Estimates, from a fitted model

Columns: ML-estimated phononic thermal conductivity [W/(m K)]; ML-estimated thermal conductivity [W m⁻¹ K⁻¹]; ML-estimated volume per atom [Å³ per atom]
Fe₀.₇₃Ni₀.₂₇Se (P4/nmm, tetragonal) = 3.42 2.73 18.38
GeRhTe3 = 2.90 1.97 26.2
Mg₂Sb₂Se = 2.98 2.34 28.8
Si3NiSnGe4 = 5.7 24.4 18.84
MgNi₂Sb₂Zr = 3.48 3.43 18.51
Ga₂N₃Na₂ = 7.5 7.8 12.78
Ta3SiO5 = 8.2 4.61 11.64
Be₂CaSb₂ = 7.5 7.3 21.7